Rough figures, taken from calculations and perturbed at random

corundum (Al2O3), Mg on Al's site next to interstitial Cu by approximate HSE06 (remark: Mg_Al–Cu_i can rearrange into a lower defect) -> binding energy (positive if they attract) (between neutral defects) 7.59 eV
monoclinic HfO2, F on O's site next to N on O's site by approximate HSE06 -> binding energy for all-neutral constituents 4.4 eV
monoclinic ZrO2, C on the O sublattice and Ca occupying one Zr site side by side by approximate HSE06 (remark: the host may rearrange around C_O–Ca_Zr(+2); the host may rearrange around C_O(+4)) -> binding energy of the +2 complex 2.87 eV
silicon, Al on Si's site next to In on Si's site by approximate HSE06 -> binding energy (positive if they attract) (Al_Si(-1) + In_Si(-1) → Al_Si–In_Si(-2)) -0.7 eV
wurtzite GaN (P63mc), As_N-Sc_Ga complex by approximate HSE06 -> binding energy in the neutral charge state -0.24 eV
4H-SiC, F interstitial in the first coordination shell of the V_Si defect by approximate HSE06 (remark: v_Si–F_i can rearrange into a lower defect; v_Si can rearrange into a lower defect) -> complex binding energy for total charge -2 2.46 eV
β-Ga2O3, nearest-neighbour pair of the Zn_Ga substitutional defect and Ge substituting for Ga by approximate HSE06 -> complex binding energy, Ge_Ga(+1) + Zn_Ga(0) → Ge_Ga–Zn_Ga(+1) 0.55 eV
α-quartz SiO2 (P3221), Ga substituting for Si and Ga substituting for Si on neighbouring sites by approximate HSE06 -> binding energy for Ga_Si(0) + Ga_Si(0) → Ga_Si–Ga_Si(0) 1.1 eV
zinc-blende GaAs, Mg on Ga's site next to S on As's site by approximate HSE06 -> binding energy at E_F = the conduction band's bottom 0.88 eV
wurtzite AlN (P63mc), Ga substituting for Al immediately neighbouring a single Al vacancy by approximate HSE06 (remark: Ga_Al–v_Al can rearrange into a lower defect; v_Al can rearrange into a lower defect) -> stabilization energy of the pair in Ga_Al(0) + v_Al(-3) → Ga_Al–v_Al(-3) 0.18 eV